Calculated results with some random noise added

approximate HSE06 gives a complex of the H interstitial and Ta occupying one Hf site at nearest-neighbour separation in monoclinic HfO2 a binding energy of the pair in charge state -2 of 0.02 eV.